* In0.62Si0.38O1.69 glass: ML-r2SCAN+rVV10 (remark: a learned potential made the glass) density ρ 5.15 g/cm3